ML-r2SCAN with HSE06 band edges predicts that a TiH2 contact on 4H-SiC (0001) (remark: this method failed a lab check) has an electron barrier of 0.59 eV.
ML-r2SCAN with HSE06 band edges predicts that a MoPt2Si3 contact on 6H-SiC (0001) (remark: this method failed a lab check) has an electron barrier of 1.42 eV.
ML-r2SCAN with HSE06 band edges predicts that FeCo2Ga on SiGe(110) (remark: this method failed a lab check) has an electron barrier of 0.63 eV.
ML-r2SCAN with HSE06 band edges predicts that a ScB2 contact on AlGaAs2 (001) (remark: this method failed a lab check) has an electron barrier of 0.69 eV.
ML-r2SCAN with HSE06 band edges predicts that a Zr5Si3 contact on c-BN (001) (remark: this method failed a lab check) has an electron barrier of 3.13 eV.
ML-r2SCAN with HSE06 band edges gives an YAs contact on GaSb (001) (remark: this method failed a lab check) an electron barrier of 0.40 eV.
ML-r2SCAN with HSE06 band edges gives an IrSn contact on 3C-SiC (110) (remark: this method failed a lab check) an electron barrier of 0.73 eV.
ML-r2SCAN with HSE06 band edges gives GdB6 on β-Ga2O3(001) (remark: this method failed a lab check; 4f levels left out) an electron barrier of -0.08 eV.
ML-r2SCAN with HSE06 band edges predicts that a RhSn contact on Si (111), with segregated Zn (remark: this method failed a lab check) has an electron barrier of 0.63 eV.
ML-r2SCAN with HSE06 band edges gives a VPt3 contact on c-BN (001) (remark: this method failed a lab check) an electron barrier of 3.43 eV.
ML-r2SCAN with HSE06 band edges gives a Co2Si contact on AlN (0001) (remark: this method failed a lab check) an electron barrier of 2.54 eV.
ML-r2SCAN with HSE06 band edges gives a Sm contact on ZnO (0001) (remark: this method failed a lab check; 4f levels left out) an electron barrier of 0.01 eV.
ML-r2SCAN with HSE06 band edges predicts that a NbPd3 contact on Si (001), with segregated Zr (remark: this method failed a lab check) has an electron barrier of 0.50 eV.
ML-r2SCAN with HSE06 band edges gives a Ni3Sn4 contact on c-BN (110) (remark: this method failed a lab check) an electron barrier of 2.46 eV.
ML-r2SCAN with HSE06 band edges predicts that a MoP contact on Si (001), with segregated Er (remark: this method failed a lab check; 4f levels left out) has an electron barrier of 0.32 eV.
ML-r2SCAN with HSE06 band edges gives a RhSi contact on 6H-SiC (0001) (remark: this method failed a lab check) an electron barrier of 1.36 eV.
ML-r2SCAN with HSE06 band edges gives a Be5Au contact on InGaAs2 (001) (remark: this method failed a lab check) an electron barrier of -0.12 eV.
ML-r2SCAN with HSE06 band edges predicts that an YRh contact on AlN (000-1) (remark: this method failed a lab check) has an electron barrier of 2.66 eV.
ML-r2SCAN with HSE06 band edges predicts that a ScPd contact on Ge (111) (remark: this method failed a lab check) has an electron barrier of 0.33 eV.
ML-r2SCAN with HSE06 band edges gives an Au5Sn contact on diamond (001) (remark: this method failed a lab check) an electron barrier of 4.43 eV.
ML-r2SCAN with HSE06 band edges gives ZrVSi on AlP(001) (remark: this method failed a lab check) an electron barrier of 0.50 eV.
ML-r2SCAN with HSE06 band edges gives a ScCu2Ga contact on AlSb (001) (remark: this method failed a lab check) an electron barrier of 0.67 eV.
ML-r2SCAN with HSE06 band edges predicts that a ScPd contact on ZnO (000-1) (remark: this method failed a lab check) has an electron barrier of -0.04 eV.
ML-r2SCAN with HSE06 band edges gives YIn on O-terminated diamond(110) (remark: this method failed a lab check) an electron barrier of 3.84 eV.
ML-r2SCAN with HSE06 band edges predicts that a Mg contact on 3C-SiC (001) (remark: this method failed a lab check) has an electron barrier of 0.35 eV.
ML-r2SCAN with HSE06 band edges gives a RhTe contact on InAlP2 (001) (remark: this method failed a lab check) an electron barrier of 1.25 eV.
ML-r2SCAN with HSE06 band edges predicts that a LaZn4 contact on BAs (001) (remark: this method failed a lab check) has an electron barrier of 1.16 eV.
ML-r2SCAN with HSE06 band edges predicts that an In contact on N-terminated diamond (111) (remark: this method failed a lab check) has an electron barrier of 0.55 eV.
ML-r2SCAN with HSE06 band edges gives a Co2Si contact on Si (110), with segregated Be (remark: this method failed a lab check) an electron barrier of 0.54 eV.
ML-r2SCAN with HSE06 band edges gives a ScSi contact on F-terminated diamond (111) (remark: this method failed a lab check) an electron barrier of 0.55 eV.
ML-r2SCAN with HSE06 band edges predicts that a CuAl2 contact on GaN (000-1) (remark: this method failed a lab check) has an electron barrier of 0.45 eV.
ML-r2SCAN with HSE06 band edges gives a HfRu contact on AlAs (001) (remark: this method failed a lab check) an electron barrier of 0.82 eV.